Calculated results with some random noise added

[approximate DFT-HSE06] θ-Al2O3 (space group C2/m), F on O's site next to a vacancy of Al (remark: v_Al(+2) can rearrange into a lower defect; the host may rearrange around v_Al(+2)): binding energy for EF at the VBM (energy cost of separating the pair) = -0.46 eV
[approximate DFT-HSE06] m-hafnium oxide, carbon-on-oxygen substitution neighboring copper in an interstitial position (remark: a level of C_O–Cu_i may be missing): binding energy for neutral pair from neutral constituents (energy cost of separating the pair) = 4.26 eV